| Compound | Symmetry | System | Theory | Remark | Result |
|---|---|---|---|---|---|
| As1 Bi1 O3 | P-1, no. 2 | neutral vacancy on the Bi sublattice (V(Bi)), Bi-rich | ML-r2SCAN | - | formation energy 4.37 eV |
| MnZn8Cu3O12 (manganese zinc copper oxide) | Cmc21, no. 36 | - | ML-r²SCAN+rVV10 | - | enthalpy of formation -1.42 eV/atom |
| bilayer CrPS3 | - | - | ML-r²SCAN+rVV10 | this method failed a lab check | work of adhesion 0.270 J/m² |
| As1 Mg2 O7 V1 | P-1, no. 2 | neutral vacancy on the Mg sublattice (v(Mg)), Mg-rich | ML-r2SCAN | - | formation energy 9.98 eV |
| Al5 C9 Ga3 Sb6 Si1 | Cm, no. 8 | - | ML-r2SCAN | - | G-modulus 66 GPa |
| R-3c GaF3(01-12) on Pnma Sr3GeO(010) | - | - | ML-r²SCAN+rVV10 with HSE06 band edges | - | E_v(GaF3) - E_v(Sr3GeO) -6.45 eV |
| Mg8 S9 Te3 Zn4 | Imm2, no. 44 | - | ML-r2SCAN | - | ε_elec from r2SCAN 4.79 |
| C14H16Cl6NiO4Se2 | P-1, no. 2 | - | ML-r²SCAN+rVV10 | - | m_h* 9.9 m_0 |
| Sr5BeNb36O96 (strontium beryllium niobium oxide) | Pm, no. 6 | (13-1) surface | ML-RPBE | - | H adsorption energy (RPBE) -0.22 eV |
| Ta5LaSn intermetallic | P4/mmm, no. 123 | - | ML-r2SCAN | without LO-TO splitting | ω_max(Γ) 201 1/cm |
| iridium oxide (110)–ML zirconium disulfide interface | - | - | ML-r²SCAN+rVV10 with HSE06 band edges | this method failed a lab check | n-type Schottky barrier height 0.86 eV |
| monolayer WS2 on As(0001) | - | - | ML-r²SCAN+rVV10 with HSE06 band edges | this method failed a lab check | n-type Schottky barrier height 0.55 eV |
| I-42d zinc tin phosphide (110) on P63/mmc tungsten diselenide (0001) | - | - | ML-r²SCAN+rVV10 with HSE06 band edges | - | E_v(ZnSnP2) - E_v(WSe2) -0.37 eV |
| largely disordered AuHf/amorphous zirconia interface, with 7 O/nm² at the interface | - | - | ML-r2SCAN | a learned potential made the glass | unrelaxed interfacial separation energy per unit area 4.35 J/m² |
| MgCO3 | R3c | Mg migration by the interstitial mechanism, charge: 2, path: the easiest | ML-r²SCAN on a learned potential's paths | - | E_mig 1.00 eV |
| CeRhIn5 intermetallic | P42, no. 77 | - | ML-r2SCAN | - | bare plasma frequency ω_pl 3.40 eV |